Q: What does ML-r²SCAN+rVV10 give for the (102) facet of Li2Rb2SSe (space group #99)?
A: The ionization energy is 3.66 eV.

Q: What does ML-DFT-HSE06 give for Ge3NaRb2Sb3Te9 (space group #2)?
A: The estimated band gap is 1.18 eV.

Q: What does ML-DD-RSH-CAM give for Cu on Mo's site in BaMo3O10 (space group P21/c) (remark: further charges may be stable)?
A: The transition level above valence band (0/-1) is 2.62 eV.

Q: What does ML-r²SCAN+rVV10 give for the interface between Li (110) and rhombohedral MoB2-structured MoB2 (01−12) (remark: this method failed a lab check)?
A: The work of separation is 2.64 J/m².